Surrogate-model predictions

zinc-blende GaAs in F-43m, N_As-Y_Ga pair / estimated HSE06 / binding energy associated with N_As(0) + Y_Ga(0) → N_As–Y_Ga(0) 0.69 eV
bixbyite In2O3, interstitial F next to interstitial Mn / ML-HSE06 / binding energy (positive if they attract) (Fermi level at the conduction band's bottom) 0.58 eV
wurtzite GaN, substitutional Nb on the Ga site with a single F interstitial as its nearest neighbour / surrogate HSE06 (remark: shallow levels aren't counted) / thermodynamic 0/-1 level above the valence band 3.07 eV
Hf0.5Zr0.5O2 in hafnia's polar orthorhombic form, with Hf and Zr in alternate (001) planes, single Li atom replacing Zr adjacent to a single Sc atom replacing Hf / ML-HSE06 (remark: shallow levels aren't counted) / 0/-1 charge-state transition energy above the VBM 1.16 eV
Al2O3, substitutional Ba on the Al sublattice diffusing with a Al vacancy with charge -4, corundum / ML-HSE06 / activation energy for migration 2.74 eV
diamond, P on C's site next to interstitial K / ML-predicted HSE06 / binding energy (positive if they attract) (P_C(0) + K_i(+1) + 2 e⁻ → P_C–K_i(-1)) 1.41 eV
crystalline InGaZnO4, with Ga and Zn ordered in rows, nearest-neighbor pair of substitutional Se on the O sublattice and K on the Zn site / surrogate HSE06 / binding energy of the +3 complex 2.04 eV
InP (indium phosphide), vanadium diffusing interstitially, q = +2 / ML-predicted HSE06 hybrid DFT / migration barrier 1.43 eV